Estimates, from a fitted model

Columns: ML-estimated band gap [electron-volts]; ML-estimated total thermal conductivity [W/(m K)]; ML-estimated bulk modulus [GPa]
AgBiSe₁.₂O₀.₄S₀.₂Te₀.₂ is 0.62, 0.282, 59
Rb₆Zn₉Se₁₃S is 2.65, 0.94, 30.3
Al0.9In0.1Sb is 1.61, 13.4, 55
Ca0.52Pb0.48S is 1.95, 1.72, 55
V₂.₇As₀.₃BiPb₃O₁₂ is 2.62, 1.08, 59
ErTeBr is 2.14, 1.81, 25.1
monoclinic Ag₂ZnSiSe₄ (No. 7) is 2.37, 0.417, 55
NaGa₃S₅ is 3.52, 2.08, 32.7